# Output of a DFT surrogate for known or invented materials

orthorhombic TaIrTe4 (001) on a hexagonal BN (0001) substrate by ML-r2SCAN+rVV10 (remark: this method failed a lab check) → interfacial work of separation 0.30 J/m²
cubic GaAs (110) on a hexagonal Zr3Al3C5 (0001) substrate by ML-r2SCAN+rVV10 (remark: this method failed a lab check) → interfacial work of separation 1.71 J/m²
cubic TmTl (111) on a monoclinic Hf2Te (001) substrate by ML-r2SCAN+rVV10 (remark: this method failed a lab check) → interfacial work of separation 1.49 J/m²
Pnma SrH2(011) on Pm-3m YMg(100) by ML-r2SCAN+rVV10 (remark: this method failed a lab check) → interfacial work of separation 1.38 J/m²
cubic K2PdCl6 (110) on an orthorhombic Nb3B4 (101) substrate by ML-r2SCAN+rVV10 (remark: this method failed a lab check) → interfacial work of separation 2.38 J/m²
trigonal Mg3Sb2 (10-11) on a hexagonal YInO3 (11-20) substrate by ML-r2SCAN+rVV10 (remark: this method failed a lab check) → interfacial work of separation 1.33 J/m²
R-3 ZnPtF6(01-12) on P2/c ScTaO4(110) by ML-r2SCAN+rVV10 (remark: this method failed a lab check) → interfacial work of separation 0.86 J/m²
cubic LiI (100) on a tetragonal ZnSnSb2 (100) substrate by ML-r2SCAN+rVV10 (remark: this method failed a lab check) → interfacial work of separation 0.23 J/m²